Machine-learning estimates, not calculations

ML-estimated HSE06 run on HfO2 in Pca21, Zr_Hf substitutional defect paired with B on the Hf sublattice at nearest-neighbour distance finished: binding energy (attraction positive) for B_Hf(-3) + Zr_Hf(0) → B_Hf–Zr_Hf(-3) = 0.19 eV